{"formula": "W(100) [Im3̄m] deposited on orthorhombic MoO₃(100)", "xc": "ML-r²SCAN+rVV10", "remark": "this method failed a lab check", "interfacial work of separation [J m-2]": 3.26}
{"formula": "amorphous Mo72Y28 oxide", "xc": "ML-r²SCAN+rVV10", "remark": "a learned potential made the glass", "energy of formation from the elements [eV per atom]": -2.69}
{"formula": "Ca3PAuO", "sg": "Cm", "xc": "ML-r²SCAN+rVV10", "formation energy per atom [eV per atom]": -1.79}
{"formula": "orthorhombic YF₃(101) on cubic GeTe(110)", "xc": "ML-r²SCAN+rVV10 with HSE06 band edges", "valence band offset E_v(YF₃) − E_v(GeTe) [eV]": -6.51}